Output of a DFT surrogate for possibly hypothetical materials (not first-principles results):

| formula | symmetry | system | method | result |
|---|---|---|---|---|
| potassium strontium niobium oxide (KSr2Nb3O10) | P4/mmm | - | ML-r²SCAN shifted to the HSE06 gap | efficiency of an ideal solar cell 0.5 μm thick by direct absorption 0.1 % |
| AgH2V3O9 | P-1 | - | ML-DFT-r2SCAN | Debye temperature 313 K |
| Ba2Mg3GaAl4 intermetallic | P-4m2 | - | ML-DFT-r2SCAN | cohesive energy 2.83 eV/atom |
| Zr2CoZn intermetallic | P4/mmm | - | ML-DFT-r2SCAN | absorption of a small sphere in water (400 to 700 nm) 13.2 μm²/μm³ |
| silver bismuth ruthenium oxide (AgBi2RuO6) | R3 | - | ML-DFT-r2SCAN | electron mass (in the ab plane) 2.73 m_e |
| RbUO3Cl | P21/m | - | ML-DFT-r2SCAN | r2SCAN gap without the coupling 2.12 eV |
| ScSrO2Ge2 | P3m1 | - | ML-DFT-r2SCAN | width of hyperbolic range 0.803 eV |
| LaHS | P63/mmc | (21-30) surface, from the bulk band edges | ML-r²SCAN+rVV10 | electron affinity 2.62 eV |
| ThTe5Mo6Se5Br4 | P-1 | - | ML-DFT-r2SCAN | r2SCAN gap without the coupling 0.98 eV |
| La3Pd6PtB2 | R-3m | - | ML-DFT-r2SCAN | reflectance (650 nm) 52.3 % |
| Ti3Ag intermetallic | Pm-3n | - | ML-DFT-r2SCAN | vibrational free energy (200 K) 13.6 meV/atom |
| C10H14Cl4N4Zn | P-31m | - | ML-r²SCAN+rVV10 | Young's modulus 21.4 GPa |
| titanium nickel cobalt germanide (TiNiCoGe2) | I-4m2 | - | ML-DFT-r2SCAN | log moment slope with log volume 1.83 |
| VCoNiAl intermetallic | F-43m | - | ML-DFT-r2SCAN | states at Fermi level 0.61 per eV per atom |
| potassium bismuth fluoride (K3Bi2F9) | P-3m1 | - | ML-DFT-HSE06 | predicted least direct gap 5.31 eV |
| SrAu3Al7 | R-3c | - | ML-DFT-r2SCAN | mean phonon frequency 193 cm-1 |